Calculated results with some random noise added

The V_O-V_Si complex in zircon, ZrSiO4 was studied in approximate HSE06 (remark: v_O–v_Si can rearrange into a lower defect), where its depth of the -2/-3 level below the CBM equals 0.46 eV.
Within approximate HSE06, S on O's site next to a vacancy of Ga in beta-Ga2O3 (remark: S_O–v_Ga can rearrange into a lower defect) is found to have a distance of the -1/-3 level below the conduction band of 1.33 eV.
A vacant magnesium site paired with the magnesium vacancy in rock-salt MgO was studied in approximate HSE06 (remark: v_Mg–v_Mg(0) can rearrange into a lower defect; the host may rearrange around v_Mg–v_Mg(0)), where its 0/-2 level below the conduction band minimum equals 5.05 eV.
A C_O substitution paired with Sr on the Hf site in monoclinic HfO2 [P21/c] was studied in approximate HSE06 (remark: the host may rearrange around C_O–Sr_Hf(+1)), where its transition level below conduction band (+2/+1) equals 2.93 eV.
Within approximate HSE06, Al at a site normally held by Ga next to C at a site normally held by N in wurtzite GaN is found to have a distance of the 0/-1 level below the conduction band of 2.37 eV.
The nearest-neighbour configuration of Al substituting for Hf and Mg on the Hf sublattice in HfZrO4 [Pc] (an ordered alloy) was studied in approximate HSE06 (remark: the host may rearrange around Al_Hf–Mg_Hf(-1)), where its -1/-3 transition level relative to the CBM (downward) equals 3.7 eV.
Within approximate HSE06, a missing O atom in alpha-Al2O3 [R-3c] is found to have a CBM-referenced depth of ε(+2/+1) of 4.53 eV.
Within approximate HSE06, a Si_Zr substitution paired with an oxygen atom at an interstitial site in monoclinic ZrO2 (remark: the host may rearrange around Si_Zr–O_i(+2)) is found to have an energy of the +2/+1 transition below the conduction band bottom of 4.11 eV.
Within approximate HSE06, a Zn atom occupying a Si site in diamond cubic Si [Fd-3m] (remark: at or just beyond a band edge in HSE06) is found to have a distance of the +1/0 level below the conduction band of 1.35 eV.
The B_C-B_C pair in 4H-SiC was studied in approximate HSE06, where its transition level below conduction band (0/-1) equals 1.88 eV.
Within approximate HSE06, the Be_Ga-H_i complex in zinc-blende GaAs (remark: at or just beyond a band edge in HSE06) is found to have a 0/-2 thermodynamic level below the CBM of 0.08 eV.
C on O's site next to F on O's site in bixbyite In2O3 [Ia-3] was studied in approximate HSE06, where its +3/+1 level below the conduction band minimum equals 1.07 eV.
A missing P atom beside O at a P site in zinc-blende GaP was studied in approximate HSE06 (remark: O_P–v_P(-1) can rearrange into a lower defect; the host may rearrange around O_P–v_P(-1); O_P–v_P(-2) can rearrange into a lower defect; O_P–v_P can rearrange into a lower defect), where its -1/-2 level below the conduction band minimum equals -0.27 eV.
Within approximate HSE06, N at a site normally held by O directly beside substitutional C on the Si site in α-quartz SiO2 (remark: the host may rearrange around C_Si–N_O(+1)) is found to have a +1/0 level below the conduction band minimum of 5.29 eV.
Within approximate HSE06, a single H interstitial and Si on the As sublattice on neighbouring sites in cubic BAs [F-43m] is found to have a 0/-2 level below the conduction band minimum of 0.28 eV.
Within approximate HSE06, the Ge_La-N_O complex in hexagonal La2O3 [P-3m1] (remark: the host may rearrange around Ge_La–N_O(-2)) is found to have a transition level below conduction band (0/-2) of 1.75 eV.